compound	method	remark	per-atom formation energy [eV per atom]
amorphous Hf56B44 oxide	ML-r²SCAN+rVV10	a learned potential made the glass	-3.26
amorphous N45Si55 at 2.624 g/cm³	ML-r²SCAN+rVV10	a learned potential made the glass	-0.71
amorphous B39Ti39Ta13Ba9 oxide	ML-r²SCAN+rVV10	a learned potential made the glass	-2.99
amorphous B0.68Sr0.32O1.34	ML-r²SCAN+rVV10	a learned potential made the glass	-2.85
amorphous Si0.44Ge0.37Al0.19O1.9	ML-r²SCAN+rVV10	a learned potential made the glass	-2.51
a-Ge$_{30}$Sb$_{9}$Se$_{39}$Te$_{22}$	ML-r²SCAN+rVV10	a learned potential made the glass	-0.09
amorphous Y0.77Zr0.23O1.61	ML-r²SCAN+rVV10	a learned potential made the glass	-3.77
amorphous Ge0.31As0.18Se0.51	ML-r²SCAN+rVV10	a learned potential made the glass	-0.11